Approximate values from a learned model for real and hypothetical materials (not simulated directly)

Task: estimate the ML model of a learned potential result for amorphous Si–Ta–O–N (26.7 at.% Si, 6.3 at.% Ta, 63 at.% O and 4 at.% N).
Answer: density 3.20 g/cm³